Rough figures, taken from calculations and perturbed at random.

If you need the metastable donor ionization energy (+/0) for H_{i} in wurtzite beryllium monoxide (P6_3mc, hexagonal), approximate HSE06 gives about 3.4 eV.
With exchange and correlation described by approximate HSE06, the conduction-band edge of GaP above that of Si for the interface of GaP on Si(001) is about 0.20 eV.
System: S on Ge's site next to Sn on Ge's site in diamond-cubic Ge (Fd-3m); functional: approximate HSE06; double donor level (2+/+) above Ev: 0.45 eV.
System: the Hf3Ge2(110)/AlGa3N4(010) [wurtzite (11-20)] interface (remark: this method failed a lab check: a barrier's change between two metals on one substrate); functional: approximate r²SCAN+rVV10 with HSE06 band edges; electron barrier height: about 1.4 eV.
System: P63/mmc Ti3AlC2(0001) on P-3m1 CaMg2Bi2(0001) (remark: this method failed a lab check: a barrier's change between two metals on one substrate); functional: approximate r²SCAN+rVV10 with HSE06 band edges; electron barrier height: -0.31 eV.
At the approximate HSE06 level, the donor ionization energy (+/0) for the Ca_{Ga}–Ge_{Ga} pair in β-gallium sesquioxide (C2/m, monoclinic) is about 3.78 eV.
For the conduction-band edge of the film above that of the substrate of a cubic GeTe(100)/KHgF3(100) stack, approximate r²SCAN+rVV10 with HSE06 band edges yields 0.00 eV.
Checked the approximate HSE06 association energy for neutral pair from neutral constituents (energy cost of separating the pair) for the Y_{Ti}–Y_{Ti} pair in anatase titanium(IV) oxide and got about 0.40 eV.
[approximate HSE06] The association energy for neutral pair from neutral constituents (energy cost of separating the pair) for the Ge_{Si}–Ge_{Si} pair in c-elemental silicon is about -0.72 eV.
Approximate r²SCAN | Al on Y's site next to F on O's site in cubic Y2O3 (Ia-3) | E(d = 4.22 Å) − E(nearest pair) for q = +1 (lowest found) | about 0.5 eV
Going by approximate r²SCAN, the E(d = 4.59 Å) − E(nearest pair) for q = -3 (lowest found) for Mg on Hf's site next to N on O's site in HfO2 (Pca21) should be about -0.16 eV.
Note that the approximate HSE06 partitioning energy (bulk Ge minus bulk Si) for a substitutional Sn impurity (Ge or Si site) at the Ge-on-Si(001) interface (at a coverage of 1.69 × 10¹⁴ atoms cm⁻²) is about 0.09 eV.
Q: What is the approximate r²SCAN E(d = 2.95 Å) − E(nearest pair) for q = -2 (lowest found) for the B_{C}–B_{C} pair in cubic carbon (C) (Fd-3m, cubic)? A: about -1.74 eV.
